Machine-learning estimates, not calculations

## SiC (space group F-43m), Mo migration by the vacancy mechanism, 3C, on C's site, paired with a vacancy of C, charge 0
ML-predicted r²SCAN results
migration barrier: 5.28 eV